Rough figures, taken from calculations and perturbed at random

- theta-aluminium oxide, H interstitial next to a N-for-O substitution: approximate HSE06 (2-/0) thermodynamic transition level above the valence band edge 5.77 eV
- 2H-MoS2 [P63/mmc], Ta on Mo's site next to a vacancy of S: approximate HSE06 pair binding energy for neutral defects (energy released on pairing) -0.45 eV
- monoclinic ordered Hf0.5Zr0.5O2 [Pc, #7], O vacancy next to a N-for-O substitution, ordered alloy phase: approximate HSE06 (remark: a level of N_O–v_O may be missing) pair binding energy for Fermi level in the middle of the gap (energy released on pairing) 1.03 eV
- 3C-silicon carbide, migration of the Se_{Si}–V_{Si} pair, neutral charge state, unpaired electrons: 2: approximate r2SCAN (remark: In r2SCAN the search met a form with two or more host atoms on other elements' sites, 1.6 eV under the path's top) migration barrier in all three dimensions 5.1 eV